PtS (P42/mmc), N on S's site, in the growth that favours it most | ML-r2SCAN with HSE06 band edges (remark: further charges may be stable) | ΔEf(q = 0) with the Fermi energy at the VBM 3.51 eV
C2H8NO5P (P2_1/c, #14), interstitial hydrogen, in the growth limit that most favours this defect | ML-r2SCAN with HSE06 band edges (remark: further charges may be stable) | ΔEf(q = 0) with the Fermi energy at the VBM 2.62 eV
zinc blende CdO, lithium on the cadmium site, in the growth limit that most favours this defect | ML-r2SCAN with HSE06 band edges (remark: further charges may be stable) | ΔEf(q = 0) with the Fermi energy at the VBM 1.49 eV
ZnBeSe2 (I-42d), Zn vacancy, in the growth that favours it most | ML-r2SCAN with HSE06 band edges (remark: further charges may be stable) | ΔEf(q = 0) with the Fermi energy at the VBM 2.16 eV